However they are worded, all statements below give machine-learned estimates of the named method's results, not calculations or measurements. Some random noise has been added.

The surrogate hybrid DFT (HSE06) prediction for the binding energy (positive if they attract) (between neutral defects) of Mg_{Hf}–As_{Hf} in HfSiO4 (I4_1/amd) is 4.82 eV.
What does surrogate hybrid DFT (HSE06) give for the complex binding energy for neutral defects (positive if bound) of a vacancy of O next to Mo on Si's site in HfSiO4 (I41/amd)? 3.7 eV.
The surrogate DFT (r2SCAN) prediction for the segregation energy per atom (most stable interface position minus a position inside the semiconductor) of Ti2AlN on Si (110) with an extra H atom between lattice sites at the interface (remark: an idealized interface) is -2.0 eV.
Within the surrogate DFT (r2SCAN) approximation, the segregation energy (minimum dopant energy over interface sites minus its energy within the semiconductor) for a single O interstitial at the buried interface of ZrZn (relaxed from COD 1540230)-covered Ge (110) (remark: an idealized interface) takes the value -3.46 eV.
